Estimates, from a fitted model

Columns: ML-estimated dielectric constant; ML-estimated volume per atom [Å^3]; ML-estimated thermal conductivity [W/(cm K)]; ML-estimated modulus of compression [GPa]; ML-estimated T_m [kelvin]
orthorhombic Hf₀.₂₅Sn₀.₂₄Zr₀.₂₅Ti₀.₂₅Au₀.₀₁O₂ (#60) = 28, 11.49, 0.0308, 176, 1974
Pr₃HoB₆IrO₁₇ = 11, 11.59, 0.0246, 126, 1662
LiInAs₂O₇ = 9, 12.43, 0.0417, 83, 1400
SrSO₃ = 9, 14.30, 0.0181, 57, 1249
Na₄SnGe₃S₇ = 14, 23.3, 0.0096, 28.6, 888
Rb₃AsSe₄ = 7.7, 34.8, 0.0072, 15.4, 844
NiBi₃Sb₃Te₄S₆ = 75, 26.6, 0.0068, 37.6, 890
CaBa₂Ge₆N₆O₆ = 11, 14.54, 0.0399, 89, 1619